Surrogate-model predictions

Compound & Symmetry & Case & Functional & Remark & Result \\
\hline
monoclinic ZrO2 & - & nearest-neighbor pair of S substituting for O and a Ge_Zr substitution & ML-HSE06 & shallow levels aren't counted & transition level above valence band (+6/+4) 0.73 eV \\
polar orthorhombic HfO2 & - & complex of interstitial Fe and As on the O sublattice at nearest-neighbour separation & ML-predicted HSE06 & shallow levels aren't counted & transition level above valence band (+6/+5) 1.3 eV \\
rutile TiO2 & - & In_Ti-H_i pair & estimated HSE06 & shallow levels aren't counted & transition level above valence band (+1/0) 0.28 eV \\
alpha-quartz SiO2 & P3221 & complex of Ag at a Si site and F substituting for O & estimated HSE06 & shallow levels aren't counted & transition level above valence band (-2/-4) 7.68 eV \\
wurtzite AlN & P63mc & Be on the Al sublattice directly beside substitutional Cl on the N site & estimated HSE06 & shallow levels aren't counted & E(+1/-1) − E_VBM 5.32 eV \\
zinc-blende ZnTe & - & vacancy left by a missing Te atom directly beside Sn occupying one Zn site & estimated HSE06 & shallow levels aren't counted & transition level above valence band (+2/0) 1.01 eV \\
rhombohedral LaAlO3 & - & nearest-neighbor pair of substitutional F on the O sublattice and a Be atom occupying a La site & estimated HSE06 & shallow levels aren't counted & ε(+3/+2) referenced to the valence band edge 0.15 eV \\
HfZrO4 & Pc & nearest-neighbor pair of a Cr atom at an interstitial site and W substituting for Hf, an ordered alloy & ML-predicted HSE06 & shallow levels aren't counted & ε(+1/0) − E_V 3.72 eV \\
beta-Si3N4 & - & nearest-neighbor pair of a Ti_Si substitution and a silver atom occupying a silicon site & ML-HSE06 & shallow levels aren't counted & (0/-1) level measured from the valence band maximum 0.9 eV \\
cubic GaSb & - & vacancy on the Sb site beside C replacing a Ga atom & ML-estimated HSE06 & shallow levels aren't counted & thermodynamic charge transition level (-1/-2) from the valence band 0.67 eV \\
hexagonal La2O3 & - & In on the La site paired with Sn substituting for La & ML-predicted HSE06 & shallow levels aren't counted & transition level for -1/-3 relative to the VBM 4.72 eV \\
4H-SiC & - & single Be interstitial immediately neighbouring Pt substituting for C & ML-predicted HSE06 & shallow levels aren't counted & E(+1/0) − E_VBM 1.68 eV \\
diamond cubic Si & Fd-3m & Al on Si's site next to F on Si's site & ML-HSE06 & shallow levels aren't counted & transition level above valence band (+2/+1) 0.41 eV \\
wurtzite ZnO & - & Ti_Zn-K_i complex & estimated HSE06 & shallow levels aren't counted & +2/+1 level relative to the VBM 2.34 eV \\
cubic Y2O3 & Ia-3 & complex of iron replacing an yttrium atom and a tellurium atom occupying an oxygen site & estimated HSE06 & shallow levels aren't counted & transition level for 0/-1 relative to the VBM 3.14 eV \\
beta-Ga2O3 & C2/m & interstitial F with Ba on the Ga sublattice as its nearest neighbour & ML-HSE06 & shallow levels aren't counted & transition level for 0/-1 relative to the VBM 1.62 eV \\